Formula & Theory & Remark & Work of separation [J/m²] \\
\hline
I4/mmm MoSi2(101) on Fm-3m Cu(111), fit 3 & ML-r2SCAN+rVV10 & this method failed a lab check & 3.29 \\
cubic AlP (110)/cubic Rb$_{2}$O (111) & ML-r2SCAN+rVV10 & this method failed a lab check & 0.37 \\
SiC (100) (F$\bar{4}$3m)/tetragonal Pt$_{3}$Ge (112) & ML-r2SCAN+rVV10 & this method failed a lab check & 4.50 \\
chalcopyrite MgGeP$_{2}$ (001)/cubic SrTiO$_{3}$ (100), coincidence cell 2 & ML-r2SCAN+rVV10 & this method failed a lab check & 1.28 \\
orthorhombic CaZrO$_{3}$ (010)/tetragonal CuAl$_{2}$ (110) & ML-r2SCAN+rVV10 & this method failed a lab check & 1.64 \\
bcc Li (110)/hexagonal InN (10$\bar{1}$0) & ML-r2SCAN+rVV10 & this method failed a lab check & 2.22 \\
AlB2-type YSi$_{2}$ (10$\bar{1}$0)/rhombohedral RbLaO$_{2}$ (10$\bar{1}$4) & ML-r2SCAN+rVV10 & this method failed a lab check & 0.99 \\
Pm-3m SrMg(100) on I4/mmm Sr2TiO4(001) & ML-r2SCAN+rVV10 & this method failed a lab check & 1.32 \\
cubic ScS (100)/pyrite-type CuS$_{2}$ (100) & ML-r2SCAN+rVV10 & this method failed a lab check & 1.83 \\
β′-NbRu (101)/tetragonal AgTcO$_{4}$ (001) & ML-r2SCAN+rVV10 & this method failed a lab check & 3.76 \\
monoclinic InTaO$_{4}$ (010)/half-Heusler YPtSb (110) & ML-r2SCAN+rVV10 & this method failed a lab check & 1.51 \\
cubic LaNi$_{2}$ (111)/orthorhombic Cu$_{2}$GeTe$_{3}$ (010) & ML-r2SCAN+rVV10 & this method failed a lab check & 2.17 \\
hexagonal ZnO (0001)B/cubic Cs$_{2}$TeCl$_{6}$ (111) & ML-r2SCAN+rVV10 & this method failed a lab check & 0.57 \\
rhombohedral PdCoO$_{2}$ (0001)/hexagonal MoTe$_{2}$ (0001) & ML-r2SCAN+rVV10 & this method failed a lab check & 2.05 \\
monoclinic Hf$_{2}$Te (100)/monoclinic Y$_{2}$SiO$_{5}$ (11$\bar{1}$) & ML-r2SCAN+rVV10 & this method failed a lab check & 1.15 \\
Pm-3m Ni3Ge(110) on Fd-3m C(111) & ML-r2SCAN+rVV10 & this method failed a lab check & 5.22 \\